Compound	Method	Remark	Work of separation (WoS) [J/m2]
Xe (110)/Ca3As2 (0001) (P-3m1) junction	ML-r²SCAN+rVV10	this method failed a lab check	0.13
P-421m AgYTe2(100) on R-3m HoCeN2(10-14)	ML-r²SCAN+rVV10	this method failed a lab check	0.79
CuGaTe2 (110)/V2B3 (111) junction	ML-r²SCAN+rVV10	this method failed a lab check	1.48
R-3m RbErS2(10-14) on F-43m GaAs(110)	ML-r²SCAN+rVV10	this method failed a lab check	0.50
AlInAs2 (100) [zincblende (110)]/InGaP2 (001) [zincblende (100)] junction	ML-r²SCAN+rVV10	this method failed a lab check	1.20
As2Te3 (100)/Na3As (0001) junction	ML-r²SCAN+rVV10	this method failed a lab check	0.42
Sr2Si (001)/CuInSe2 (110) junction	ML-r²SCAN+rVV10	this method failed a lab check	1.36
Fm-3m Ag(110) on Cmc21 Si2N2O(110)	ML-r²SCAN+rVV10	this method failed a lab check	1.31